ML estimates for known or invented materials (not simulated directly)

Ti₂Y₂O₅Se₂ (space group #139) | ML-r²SCAN | E_bind of the hole polaron 116 meV
Pt₃Pd₇Ni₂Mg₁₅ (space group #107) | ML-r²SCAN | mean atomic volume 16.0 Å^3/atom
inverse perovskite SnLa₃N | ML-r²SCAN+rVV10 | optical absorption per unit volume of a small spherical particle in water between 700 and 1350 nm 8.7 μm²/μm³
Ta₆Ca₃Si₄O₂₆ (space group #146) | ML-r²SCAN | α_el 55.2 Å³ per formula unit
BeRbCl₃ (space group #12) | ML-r²SCAN and r²SCAN+rVV10 | ionic contribution to the dielectric constant 2.77
Pt2GeN2 (space group P21) | ML-r²SCAN | imaginary part of the interband dielectric function at 3 eV 9.4
apatite-type strontium fluorovanadate | ML-r²SCAN | effective mass of holes in the a–b plane 21.0 m_e
ZnVY₂N (space group #123) | ML-r²SCAN | Fermi-level spin polarization -8 %
GeRu₂O₆ (space group #164) | ML-r²SCAN | shear wave velocity 4.24 km s⁻¹
RuLuSr₂O₆ (space group #1) | ML-r²SCAN and HSE06 | IR intensity of the most intense mode 1766 km/mol
In₅As (space group #65) | ML-r²SCAN | crystallographic density D_x 6.98 g/cm3
C₁₄H₁₈Cl₂N₂Ni (space group #2) | ML-r²SCAN+rVV10 | estimated dE_g/d ln V 0.60 eV